Surrogate-model predictions for known or invented materials (not simulated directly).

Q: What does ML-r2SCAN+rVV10 give for triclinic Si15H15SO4 (P-1, #2)?
A: The hole effective mass mh* is 3.04 m₀.

Task: estimate the ML-r2SCAN meta-GGA result for monoclinic Ca3SnO4 (P21/c, #14) (temperature: 300).
Answer: direction-averaged phonon thermal conductivity of the isotopically pure crystal at room temperature from the Boltzmann transport equation with r2SCAN 4.1 W/m·K

Task: estimate the ML-r2SCAN+rVV10 with HSE06 band edges result for I-42m Cu2ZnSiTe4(001) on P63/m Si3N4(0001), fit 2.
Answer: valence band lineup (Cu2ZnSiTe4 measured from Si3N4) 0.82 eV

Task: estimate the ML-r2SCAN+U result for rhombohedral Ce(HHgO2)3 (R3m, #160) (remark: without LO-TO splitting).
Answer: maximum zone-center phonon frequency (no LO-TO splitting) 3176 cm^-1